Formula  Symmetry  Theory  ρ0λ product [×10⁻¹⁶ Ω m²]
cubic Ca3I8Sc3Zn  P-43m  ML-DFT (r2SCAN)  79
Ba3Sn11Ge6Pt9  P-42m  ML-DFT (r2SCAN)  28.7
orthorhombic Al3Au16Ga21Ni7Ru  Imm2  ML-DFT (r2SCAN)  17.7
Ni5Ru4Pt5Rh10  C2/m  ML-DFT (r2SCAN)  9.8
tetragonal Al2Ca9Zn  P4/mmm  ML-DFT (r2SCAN)  26.9
rhombohedral NSSb2Sc4  R-3m  ML-DFT (r2SCAN)  19.1
tetragonal FeNiScSn2  I-4m2  ML-DFT (r2SCAN)  24.6
Sc2CuTe2Pd  Fmmm  ML-DFT (r2SCAN)  35.1
tetragonal GeMg4Pt  P4/mmm  ML-DFT (r2SCAN)  16.2
Ta2Ti5Si2B9  P42nm  ML-DFT (r2SCAN)  19.4
SrNbTeO6  P-31c  ML-DFT (r2SCAN)  53.6
monoclinic MnPd8S2  C2/m  ML-DFT (r2SCAN)  21.5
orthorhombic AsSb2Sr2  Immm  ML-r2SCAN+rVV10  21.2
rhombohedral GaGe3Rh6  R3  ML-DFT (r2SCAN)  20.4
hexagonal AgNi3  P-6m2  ML-DFT (r2SCAN)  7.6
Hf2NbSb  P42/mmc  ML-DFT (r2SCAN)  12.3